Estimated by a model fitted to DFT

Calculations on P63mc MoN(10-10) on Pnma IrGe(001) with surrogate r²SCAN+rVV10 yield a separation work of 2.7 J/m^2.
Calculations on an I4/mmm NbPd$_3$(101)/Pnma ZrPtGe(100) junction with surrogate r²SCAN+rVV10 yield a separation work of 4.2 J/m^2.
With surrogate r²SCAN+rVV10, we obtain for a R$\bar{3}$m Y$_2$C(0001)/Cmcm SnSe(010) junction (remark: this method failed a lab check: work of separation) a separation work of 1.9 J/m^2.
Calculations on Pm-3m NbO(100) on P-3m1 SrMg2N2(0001) with surrogate r²SCAN+rVV10 (remark: this method failed a lab check: work of separation) yield a separation work of 2 J/m^2.
Calculations on a Pm$\bar{3}$m TmTl(111)/P3$_1$12 V$_6$C$_5$(0001) junction with surrogate r²SCAN+rVV10 yield a separation work of 3.4 J/m^2.
With surrogate r²SCAN+rVV10, we obtain for a Fd$\bar{3}$m YRh$_2$(100)/Fm$\bar{3}$m Cs$_2$TeBr$_6$(100) junction (remark: this method failed a lab check: work of separation) a separation work of 0.6 J/m^2.
Calculations on a Fm$\bar{3}$m NbC(100)/P6$_3$mc ZnO(10$\bar{1}$0) junction with surrogate r²SCAN+rVV10 (remark: this method failed a lab check: work of separation) yield a separation work of 1.4 J/m^2.
With surrogate r²SCAN+rVV10, we obtain for a R$\bar{3}$m CsICl$_2$(01$\bar{1}$2)/Cmc2$_1$ ZrGeTe$_4$(010) junction a separation work of 0.2 J/m^2.
With surrogate r²SCAN+rVV10, we obtain for an I4/mmm Pt$_2$Si(112)/Pnma CaSnO$_3$(001) junction (remark: this method failed a lab check: work of separation) a separation work of 1.8 J/m^2.
Calculations on a P4/nmm TaMoN(001)/Pm$\bar{3}$m TlBr(110) junction with surrogate r²SCAN+rVV10 (remark: this method failed a lab check: work of separation) yield a separation work of 0.8 J/m^2.
With surrogate r²SCAN+rVV10, we obtain for Cmcm YSi(010) on I4/mmm TiAl3(001) a separation work of 2 J/m^2.
Calculations on a Fm$\bar{3}$m Ag(111)/Fm$\bar{3}$m RbI(110) junction with surrogate r²SCAN+rVV10 (remark: this method failed a lab check: work of separation) yield a separation work of 0.4 J/m^2.